Machine-learning estimates, not calculations

With surrogate r2SCAN+rVV10, we obtain for HoTl(111) [Pm-3m] deposited on Ag(111) [Fm-3m] an interfacial work of separation of 1.82 J m⁻².
Calculations on CrSb(0001) [P6<sub>3</sub>/mmc] deposited on KLaO<sub>2</sub>(0001) [R-3m] with surrogate r2SCAN+rVV10 (remark: this method failed a lab check: work of separation) yield an interfacial work of separation of 0.43 J m⁻².
Calculations on Cu(001) on HfO2(001) (baddeleyite structure) with surrogate r2SCAN+rVV10 (remark: this method failed a lab check: a work of adhesion's change between two substrates) yield an interfacial work of separation of 1.28 J m⁻².
Calculations on PtS(101) [P4<sub>2</sub>/mmc] deposited on CdP<sub>2</sub>(010) [Pna2<sub>1</sub>] with surrogate r2SCAN+rVV10 yield an interfacial work of separation of 0.71 J m⁻².
Calculations on InI(001) [Cmcm] deposited on RbCaF<sub>3</sub>(100) [Pm-3m] with surrogate r2SCAN+rVV10 yield an interfacial work of separation of 0.35 J m⁻².
With surrogate r2SCAN+rVV10, we obtain for PdSi(011) [Pnma] deposited on Pd<sub>4</sub>Se(100) [P-42<sub>1</sub>c] an interfacial work of separation of 3.72 J m⁻².
With surrogate r2SCAN+rVV10, we obtain for CrO<sub>2</sub>(101) [P4<sub>2</sub>/mnm] deposited on LaH<sub>2</sub>(111) [Fm-3m] an interfacial work of separation of 3.35 J m⁻².
With surrogate r2SCAN+rVV10, we obtain for Fd-3m MgCu2(111) on P-3m1 Ti2O(0001) an interfacial work of separation of 4.12 J m⁻².
With surrogate r2SCAN+rVV10, we obtain for MoSi<sub>2</sub>(101) [I4/mmm] deposited on Cu(110) [Fm-3m] an interfacial work of separation of 3.35 J m⁻².
With surrogate r2SCAN+rVV10, we obtain for Pnma CaSnO3(010) on R-3m CuAlO2(01-12) an interfacial work of separation of 1.71 J m⁻².
With surrogate r2SCAN+rVV10, we obtain for Ca<sub>3</sub>BiN(100) [Pm-3m] deposited on K<sub>2</sub>PtS<sub>2</sub>(001) [Immm] an interfacial work of separation of 0.67 J m⁻².
Calculations on KBrO<sub>3</sub>(11-20) [R3m] deposited on NdS<sub>2</sub>(100) [P2<sub>1</sub>/c] with surrogate r2SCAN+rVV10 yield an interfacial work of separation of 0.76 J m⁻².
With surrogate r2SCAN+rVV10, we obtain for Al(100) [Fm-3m] deposited on Fe<sub>3</sub>Si(111) [Fm-3m] an interfacial work of separation of 3.44 J m⁻².
Calculations on Pm-3n W(100) on Fd-3m Bi2Ru2O7(100) with surrogate r2SCAN+rVV10 yield an interfacial work of separation of 5.11 J m⁻².
Calculations on SnO<sub>2</sub>(110) [P4<sub>2</sub>/mnm] deposited on InOF(011) [Fddd] with surrogate r2SCAN+rVV10 yield an interfacial work of separation of 1.68 J m⁻².
With surrogate r2SCAN+rVV10, we obtain for Rb<sub>2</sub>S(111) [Fm-3m] deposited on GaP(110) [F-43m] an interfacial work of separation of 0.29 J m⁻².